Ni5GeB2 (I4/mcm) was studied in ML-r2SCAN, where its bulk modulus B_0 equals 229 GPa. La3AgSiSe7 (P6_3) was studied in ML-r²SCAN+rVV10, where its bulk modulus B_0 equals 59 GPa.